Estimates from a network trained on simulations (not calculations).

With ML-DFT (r2SCAN), we obtain for Au2Ga4Sc3 in C2/m an imaginary part of the dielectric constant due to interband transitions at 0.75 eV of 35.7.
With ML-r²SCAN+rVV10 shifted to the HSE06 gap, we obtain for C10H14O3W2 in P21 a direct absorption coefficient at 589 nm of 0.0 per μm.